Predictions of a model fitted to DFT for possibly hypothetical materials:

| Compound | Symmetry | Method | Result |
|---|---|---|---|
| (100) RhPt$_2$Zn surface | P4/mmm | ML-GGA-PBEsol | specific surface energy 2.21 J/m² |
| Sr$_6$RuIn$_3$ | P2$_1$/m | ML-r²SCAN | formation energy per atom -0.28 eV/atom |